Learned estimates of DFT results for known or invented materials

With ML-r²SCAN, we obtain for Y2Fe3Ru2Au3 in P1 a bulk modulus B0 of 132 GPa.

With ML-r²SCAN, we obtain for Ir3Mn in Pmmn a Drude plasma energy ħΩ_p of 3.19 eV.

Calculations on amorphous 94.4HfO2–4.1ZrO2–1.5In2O3 (mol%) with ML-r²SCAN (remark: a learned potential made the glass) yield an εs of 19.4.

With ML-GGA-PBEsol, we obtain for WTiZrN4 in P2/m a shear elastic modulus of 155 GPa.